Predictions of a model fitted to DFT.

ML-r2SCAN+rVV10 gives tetragonal MgF2(100) on tetragonal ZrO2(101) (remark: this method failed a lab check) a work of separation of 1.21 J/m².
ML-r2SCAN+rVV10 predicts that cubic YMg(100) on tetragonal Cu2ZnGeSe4(001) (remark: this method failed a lab check) has a work of separation of 3.41 J/m².